Within ML-HSE06, Zr5Si2Sn5Ge4 (space group P-1) is found to have a predicted band gap E$_g$ of 0.00 eV.
the Ir(100)–1L SnSe interface was studied in ML-r²SCAN+rVV10 with HSE06 band edges (remark: this method failed a lab check), where its electron injection barrier equals 0.59 eV.
Within ML-r2SCAN, amorphous Si88Sr12 oxynitride with 37% N (remark: a learned potential made the glass) is found to have a dielectric constant κ (static) of 6.87.
Pd$_3$Zr (space group I4/mmm, #139) was studied in ML-r²SCAN+rVV10, where its predicted band gap E$_g$ equals 0.00 eV.
Nb4InC3 (space group P63/mmc) was studied in ML-r2SCAN, where its ω$_p$ equals 3.18 eV.
N$_{16}$Na$_3$Ta$_3$W$_8$ (space group R$\bar{3}$m, #166) was studied in ML-r²SCAN+rVV10, where its shear modulus equals 137 GPa.
Within ML-r2SCAN, amorphous Co76Zr14Si10 (remark: a learned potential made the glass) is found to have an energy of formation from the elements of -0.10 eV atom⁻¹.
Within ML-r2SCAN, the Al$_{12}$Bi$_2$O$_{27}$Sr$_6$(01$\bar{1}$2) surface (space group R3, #146) is found to have an ionisation energy of 5.18 eV.
Al$_2$As$_3$In (space group P$\bar{4}$m2, #115) was studied in ML-r2SCAN, where its shear modulus equals 38.1 GPa.
Re(0001) bonded to YOF(0001) (rhombohedral oxyfluoride type) was studied in ML-r²SCAN+rVV10 with HSE06 band edges, where its electron injection barrier equals 2.97 eV.
Within ML-r2SCAN, an amorphous SiO$_2$–HfO$_2$ dielectric stack incorporating a layer of Ra–Zr–O with cation fractions of 50% Ra and 50% Zr (remark: a learned potential made the glass; this method failed a lab check; the HfO2 is largely crystalline) is found to have a V$_t$ shift of -0.739 V.
the Au$_3$SbSn$_2$(11$\bar{2}$0) surface (space group P6$_3$/mmc, #194) was studied in ML-r²SCAN+rVV10, where its surface energy equals 0.78 J m-2.
Within ML-r²SCAN+rVV10, BrO$_4$SrTc (space group C2/m, #12) is found to have a CBM effective mass of 4.6 m₀.
Within ML-r2SCAN, the La$_{13}$Sc$_3$(010) surface (space group Amm2, #38) is found to have a workfunction of 2.95 eV.
V(110) bonded to Ca-ended CaZrO$_3$(010) (orthorhombic perovskite type) was studied in ML-r²SCAN+rVV10 with HSE06 band edges, where its electron injection barrier equals 0.90 eV.
BaO$_5$Pt$_4$ (space group P4/n, #85) was studied in ML-HSEsol, where its ε(0) equals 13.0.
Within ML-r2SCAN, AsLa$_2$O$_6$Sb (space group Cmc2$_1$, #36) is found to have an E$_f$ of -2.58 eV atom⁻¹.
Ni$_3$C(11$\bar{2}$3) on a Bi$_2$O$_3$(010) substrate was studied in ML-r²SCAN+rVV10 (remark: this method failed a lab check), where its work of separation equals 1.37 J m-2.
Within ML-r2SCAN, the V$_2$W$_5$(10$\bar{1}$1) surface (space group R$\bar{3}$m, #166) is found to have a surface energy of 3.69 J m-2.
Lu$_{24}$W$_{65}$Zr$_{11}$ glass was studied in ML-r2SCAN (remark: a learned potential made the glass; the modulus is about 15% above a fully relaxed glass's), where its Young's modulus E equals 118 GPa.
Ca migration by the vacancy mechanism in Ca2SiO4 (space group Pnma) (charge: 2, path: the easiest) was studied in ML-r²SCAN on a learned potential's paths, where its migration barrier E$_m$ equals 0.96 eV.
Within ML-r²SCAN+U, the β-aluminum trifluoride(110) surface is found to have an ionisation energy of 10.27 eV.
The (110) surface of K3CaH5 (space group Immm) was studied in ML-r²SCAN+rVV10, where its ionisation energy equals 4.02 eV.
Within ML-r2SCAN, crystalline V$_3$BeC$_4$ on a-Al$_2$O$_3$ (remark: a learned potential made the glass) is found to have an unrelaxed work of adhesion of 1.15 J m-2.